Output of a DFT surrogate for real and hypothetical materials (not first-principles results)

[ML-RPBE] Li2PbNiO4 (P2/m), (111) surface: adsorption energy of OH by RPBE = 1.0 eV
[ML-r²SCAN] cubic BaAg4F12(211) slab (Im-3m): adsorption energy of HCOO by r2SCAN = -0.6 eV
[ML-DD-RSH-CAM] monoclinic CaV2O6 (C2/m), H interstitial defect (remark: further charges may be stable): transition level above valence band (+1/0) = 2.6 eV
[ML-r²SCAN+rVV10] Ru7B3(10-10)/PrScO3(001) stack (remark: this method failed a lab check): work of separation = 2.2 J/m²
[ML-r²SCAN+U] monoclinic MnZrF6 (C2): bulk modulus = 20 GPa
[ML-r²SCAN+rVV10] orthorhombic YZnInS3(010) slab (Cmcm), from the bulk band edges: ionization energy = 5.0 eV
[ML-r²SCAN+rVV10 with HSE06 band edges] hexagonal C(0001)/Ba2SnO4(001) contact (remark: this method failed a lab check): electron barrier = 3.5 eV
[ML-r²SCAN] Ta2O5 (C2/m), (311) surface: ionization energy = 7.0 eV
[ML-r²SCAN+rVV10 with HSE06 band edges] CoAl(110) in contact with AlPO4(10−12): electron barrier = 2.9 eV
[ML-r²SCAN+D4] rhombohedral In7TcGe21Te23 (R-3m), neutral Te vacancy, Te-rich: defect formation energy = 1.7 eV
[ML-r²SCAN] orthorhombic Sc2In(SbO4)3 (Imma): energy of formation = -2.3 eV/atom
[ML-r²SCAN] cubic MnTe2(100) slab (Pa-3): ionization energy = 4.9 eV
[ML-r²SCAN] orthorhombic TbPt4Ag(010) slab (Cmmm): surface energy = 1.4 J/m2
[an ML model of the study of adsorption in HSE06 (starting from r²SCAN's structures)] rhombohedral Y2GeAl3(0001) slab (R-3m): adsorption energy of O by HSE06 = -1.9 eV
[ML-HSE06 + spin-orbit coupling] InAs/Cd0.9375Hg0.0625S heterojunction, strained to AlSb (110) (remark: this method failed a lab check): electron barrier from the first layer into the second = 0.3 eV
[ML-r²SCAN+rVV10 with HSE06 band edges] Pnna GeAsSe(001) on P3221 SiO2(01-11): valence offset (film less substrate) = 2.8 eV
[ML-r²SCAN] orthorhombic Y4Ga2SiAg (Pmm2), neutral Ga vacancy, Ga-rich: defect formation energy = 2.4 eV
[ML-r²SCAN+rVV10] orthorhombic Ag2GeSnTe2Se2 (Amm2) (remark: without LO-TO splitting): top optical phonon = 227 cm-1
[ML-HSE06] monoclinic Ba2ZnBiSb (Cc): predicted band gap = 0.7 eV
[ML-r²SCAN] triclinic Mg5Al6O14(001) slab (P-1), from the bulk band edges: ionization energy = 6.6 eV
[ML-r²SCAN] monoclinic AgSeF5 (C2/c): mean electron mass = 1.5 m_e
[ML-HSE06] amorphous Sc19.8Si10.6Ti6.2O63.4 (remark: a learned potential made the glass): predicted gap with tail states = 4.7 eV
[ML-r²SCAN+rVV10 with HSE06 band edges] BaSi2O5(100)/CaMg2N2(0001) stack: valence offset (film less substrate) = -4.3 eV
[ML-r²SCAN with HSE06's shift] amorphous Ge25Ga10Se65 (remark: a learned potential made the glass; this method failed a lab check): predicted Tauc gap = 1.5 eV